{"compound": "Ti3Mn3O8", "space_group": "R-3m", "method": "ML-r²SCAN", "shear modulus of elasticity [GPa]": 53}
{"compound": "film of NbRh on c-BN(110)", "method": "ML-r²SCAN", "interface energy [J m-2]": 3.57}
{"compound": "Mg3Mo10Ir2C5", "space_group": "P6/mmm", "system": "(10-11) surface", "method": "ML-r²SCAN", "work function Φ [eV]": 4.18}
{"compound": "Lu5Si4", "space_group": "R-3m", "method": "ML-r²SCAN", "room-temperature resistivity [μΩ cm]": 73}
{"compound": "bilayer of BiS2O5(OH)", "method": "ML-r2SCAN+rVV10", "remark": "this method failed a lab check", "separation work [J m-2]": 0.319}
{"compound": "Mg2BaSe3(110) slab", "space_group": "Immm", "method": "ML-r²SCAN", "surface energy γ [J m-2]": 0.47}
{"compound": "HfBa2Ge13N2O27", "space_group": "I-42m", "method": "ML-r2SCANh", "remark": "without LO-TO splitting", "maximum zone-center phonon frequency (no LO-TO splitting) [cm^-1]": 975}
{"compound": "amorphous SiO2/HfO2 with an oxide layer of 50% Mg and 50% V", "method": "ML-r²SCAN", "remark": "a learned potential made the glass; this method failed a lab check; the HfO2 is largely crystalline", "threshold voltage shift [V]": -0.202}
{"compound": "Pb(111) coating on ThO2(110)", "method": "ML-r2SCAN+rVV10", "remark": "this method failed a lab check", "work of interfacial separation per unit area [J m-2]": 0.62}
{"compound": "Ag4In", "space_group": "I4/m", "method": "ML-r2SCAN, quasi-harmonic to first order", "direction-averaged linear expansion coefficient αL(300 K) computed with the r2SCAN functional [×10⁻⁶ K⁻¹]": 22.1}
{"compound": "MgCu2GeSe4", "space_group": "I-42m", "system": "interstitial H atom", "method": "an ML model of the study of a defect (r2SCAN+rVV10, against HSE06's band edges)", "remark": "further charges may be stable", "defect formation energy (DFE) with EF at the center of the band gap, under defect-favoring growth conditions [eV]": 1.73}
{"compound": "Be3(VO3)(CO3)(OH)", "space_group": "P1", "method": "ML-HSE", "predicted electronic band gap [eV]": 4.01}